Estimated by a model fitted to DFT

Calculations on a complex of a single Ti atom replacing Hf and Re substituting for Hf at nearest-neighbour separation in polar orthorhombic HfO2 with ML-predicted HSE06 yield a binding energy (Fermi level at the host's own trapped hole's level) of -0.02 eV.